# Neural-network predictions for known or invented materials (not first-principles results)

Crystal, Symmetry, Functional, Birefringence at a wavelength of 589 nm
Zr2GeN4, P212121, ML-r2SCAN shifted to the HSE06 gap, 0.109
Cs2KYBrF5, No. 11, ML-r2SCAN+rVV10 shifted to the HSE06 gap, 0.026